Machine-learning estimates for known or invented materials (not simulated directly).

Compound & Symmetry & Functional & Static dielectric constant ε0 \\
\hline
K2SrZn3S7 & Cm & ML-r2SCAN & 9.5 \\
Cs4Mg3F10 & Cmce & ML-PBEsol+U & 7.9 \\
AgVAsO6 & C2/c & ML-r2SCAN & 22.4 \\
Na2CdCO4 & I-42m & ML-r2SCAN & 7.0 \\
MgZn2Fe6O12 & Fd-3m & ML-r2SCAN0 & 14.2 \\
LuMoO4Cl & P-1 & ML-r2SCAN & 9.0 \\
Sr3TaSb3O & Pnma & ML-r2SCAN and r2SCAN+rVV10 & 12.4 \\
Cs2NaVS4 & Fddd & ML-r2SCAN and r2SCAN+rVV10 & 6.45 \\
samarium orthoferrite & Pnma & ML-r2SCAN+U and HSE06 & 23.9 \\
Al2ZrO5 & C2/c & ML-r2SCAN & 19.2 \\
K6Sr3InMo2N9 & P63/m & ML-r2SCAN & 10.3 \\
YTaMnNiO7 & P1 & ML-B3LYP & 19.1 \\
Sc6SO12 & R-3 & ML-r2SCAN, with HSE06's ε∞ & 19.2 \\
Cs2TlCuF6 & Fm-3m & ML-r2SCAN & 13.7 \\
Ca23BeHf4O32 & Cm & ML-r2SCAN0 & 12.4 \\
Ni2ZrO4 & P-4m2 & ML-r2SCAN+U and HSE06 & 17.7 \\